Estimated by a model fitted to DFT

1. CsCl-type TbZn(110) covered by orthorhombic Pt2Ge3(100): ML-r2SCAN+rVV10 ideal work of separation (W_sep) 3 J m⁻²
2. bcc Na(110) covered by hexagonal Cd(10-11): ML-r2SCAN+rVV10 ideal work of separation (W_sep) 0.9 J m⁻²
3. Pt3Sn(111) on Mo-ended MoB2(0001) (rhombohedral MoB2 structure): ML-r2SCAN+rVV10 (remark: this method has passed no lab check, and failed one on pairs that react) separation work 4.2 J m⁻²
4. tetragonal BaTiO3(110) covered by tetragonal XeF2(101): ML-r2SCAN+rVV10 ideal work of separation (W_sep) 1 J m⁻²
5. wurtzite-derived Mg2PN3(100) covered by cubic LaZn(110): ML-r2SCAN+rVV10 (remark: this method failed a lab check: work of separation) ideal work of separation (W_sep) 1.5 J m⁻²
6. tetragonal AgYTe2(001) covered by rhombohedral Bi2Se3(0001): ML-r2SCAN+rVV10 ideal work of separation (W_sep) 0.3 J m⁻²
7. A15 Cr3Si(110) covered by β′-TaRu(101): ML-r2SCAN+rVV10 ideal work of separation (W_sep) 5.5 J m⁻²
8. orthorhombic OsP2(101) covered by face-centered cubic Ag(100): ML-r2SCAN+rVV10 (remark: this method failed a lab check: work of separation) ideal work of separation (W_sep) 2 J m⁻²
9. Fm-3m PrH2(111) on P-3m1 Ta2C(10-10): ML-r2SCAN+rVV10 ideal work of separation (W_sep) 2.9 J m⁻²
10. 1:2 ordered perovskite Ba3MgNb2O9(0001) covered by palmierite-type Sr3V2O8(0001): ML-r2SCAN+rVV10 ideal work of separation (W_sep) 1.8 J m⁻²
11. orthorhombic Ag3AsS4(010) covered by rhombohedral Sb(0001): ML-r2SCAN+rVV10 (remark: this method failed a lab check: work of separation) ideal work of separation (W_sep) 0.4 J m⁻²
12. I41md NbAs(103) on Cmcm YGe3(001): ML-r2SCAN+rVV10 ideal work of separation (W_sep) 1.7 J m⁻²
13. Rh(111) bonded to Mo2B(101): ML-r2SCAN+rVV10 (remark: this method has passed no lab check, and failed one on pairs that react) separation work 5.1 J m⁻²
14. tetragonal PbTiO3(210) covered by rhombohedral Ni3Se2(11-20): ML-r2SCAN+rVV10 (remark: this method failed a lab check: work of separation) ideal work of separation (W_sep) 1.7 J m⁻²
15. D8m V5Si3(110) covered by cubic YPt3(110): ML-r2SCAN+rVV10 ideal work of separation (W_sep) 4.9 J m⁻²
16. zinc-blende ZnTe(111)A covered by hexagonal Nb2GaC(0001): ML-r2SCAN+rVV10 (remark: this method failed a lab check: work of separation) ideal work of separation (W_sep) 2.2 J m⁻²